Estimates, from a fitted model

# ML-estimated atomic volume [Å³]
Cu1 Na6 O8 V1 is 12.61
Cl11 Cs1 Nb3 V1 is 23.8
F5 H10 N2 O1 Sc1 is 8.36
Fe1 Nb1 O8 Sr4 is 13.95
Mn1 O1 Rb1 is 20.9
Hf1 In4 V5 is 17.29
B4 Co3 Zr1 is 9.21
Na2CsZn6Tb5O15 is 13.84
K2SeClF5 is 18.90
Al2 P4 Sr3 is 24.9
ordered Sr₀.₅Ca₀.₅S is 25.0
K1 Nb2 O8 S1 is 14.79
Er1 K1 O8 W2 is 13.02
As2 H4 K2 Li2 O9 is 12.41
(GaH3NH3)3I2F9 is 12.01
Cd1 O8 Pb1 S2 is 13.10